Machine-learning estimates for materials that may not exist

When CsNbH2Cl8 [P-1] is calculated with ML-r2SCAN, the bandgap (r2SCAN, SOC not included) is 2.63 eV.

We ran ML-r2SCAN on Cs2SnOS2 [No. 12] and found that its bandgap (r2SCAN, SOC not included) is 3.06 eV.

When CdGe2Cl6 [C2/m] is calculated with ML-r2SCAN, the bandgap (r2SCAN, SOC not included) is 3.31 eV.

When Cs2ScTlIn2F12 [No. 4] is calculated with ML-r2SCAN, the bandgap (r2SCAN, SOC not included) is 5.12 eV.

When Ba3Ti4Ta4O21 [No. 15] is calculated with ML-r2SCAN, the bandgap (r2SCAN, SOC not included) is 2.76 eV.

We ran ML-r2SCAN on KGeF5 [No. 44] and found that its bandgap (r2SCAN, SOC not included) is 6.41 eV.

When Sr6Bi3Sb [No. 14] is calculated with ML-r2SCAN, the bandgap (r2SCAN, SOC not included) is 0.80 eV.

We ran ML-r2SCAN on C11H12Br4O [No. 2] and found that its bandgap (r2SCAN, SOC not included) is 3.48 eV.